Estimated by a model fitted to DFT

According to surrogate r2SCAN+rVV10, orthorhombic IrGe (001) with a β-WP2 (111) overlayer has a work of separation of 3 J/m².

According to surrogate r2SCAN+rVV10, cubic SrO (100) with a tetragonal CoSn2 (110) overlayer (remark: this method failed a lab check: work of separation) has a work of separation of 0.7 J/m².

At the surrogate r2SCAN+rVV10 level, HfO2 (001) [Pbca] with an aragonite-type NdBO3 (101) overlayer shows a work of separation of 1.7 J/m².

At the surrogate r2SCAN+rVV10 level, Pbcn Mo2C(010) on Fm-3m PtSn2(111) shows a work of separation of 2.4 J/m².

According to surrogate r2SCAN+rVV10, antiperovskite Ti3InN (100) with a hexagonal MoN (10-10) overlayer has a work of separation of 4.3 J/m².

According to surrogate r2SCAN+rVV10, orthorhombic SrCaGe (100) with an orthorhombic BaCl2 (100) overlayer has a work of separation of 0.5 J/m².

According to surrogate r2SCAN+rVV10, Cmcm ScSi(010) on P63/mcm Zr5Si3(10-10) has a work of separation of 2.8 J/m².

According to surrogate r2SCAN+rVV10, Cmcm CaPtO3(011) on P213 FeSi(100) has a work of separation of 3 J/m².

At the surrogate r2SCAN+rVV10 level, cubic GaP (111)B with a cubic PtSn2 (111) overlayer (remark: this method failed a lab check: work of separation) shows a work of separation of 1.5 J/m².

According to surrogate r2SCAN+rVV10, Fm-3m VH2(111) on Fm-3m Cu(110) has a work of separation of 2.4 J/m².

At the surrogate r2SCAN+rVV10 level, orthorhombic BaZnF4 (010) with a cubic PdCu3 (110) overlayer (remark: this method failed a lab check: work of separation) shows a work of separation of 0.5 J/m².

According to surrogate r2SCAN+rVV10, tetragonal AlInP2 (001) [zincblende (100)] with an orthorhombic Sr3Sn2O7 (100) overlayer has a work of separation of 1 J/m².